Estimated by a model fitted to DFT

{"compound": "Mo (110) grown on YPt₃ (111)", "method": "ML-predicted r2SCAN+rVV10", "work of separation W_sep [J/m2]": 4.5}
{"compound": "MgAu (111) grown on TiSi₂ (001) (Fddd)", "method": "ML-predicted r2SCAN+rVV10", "work of separation W_sep [J/m2]": 2.3}
{"compound": "Nb₃Sn (110) grown on TiSi₂ (010) (Cmcm)", "method": "ML-predicted r2SCAN+rVV10", "work of separation W_sep [J/m2]": 4.8}
{"compound": "Cu₂ZnSnSe₄ (100) grown on BaSnO₃ (100)", "method": "ML-predicted r2SCAN+rVV10", "work of separation W_sep [J/m2]": 0.5}
{"compound": "Ni₃Sn₄ (20-1) grown on ZrMo₂O₈ (20-1)", "method": "ML-predicted r2SCAN+rVV10", "remark": "this method failed a lab check: work of separation", "work of separation W_sep [J/m2]": 0.7}
{"compound": "YbHg (110) grown on Ti₂Se (100)", "method": "ML-predicted r2SCAN+rVV10", "work of separation W_sep [J/m2]": 2}
{"compound": "As₂O₅ (100) grown on CaCl₂ (110)", "method": "ML-predicted r2SCAN+rVV10", "work of separation W_sep [J/m2]": 0.9}
{"compound": "Pm-3m ZrRh3(100) on Fd-3m La2Sn2O7(100)", "method": "ML-predicted r2SCAN+rVV10", "remark": "this method failed a lab check: work of separation", "work of separation W_sep [J/m2]": 2.2}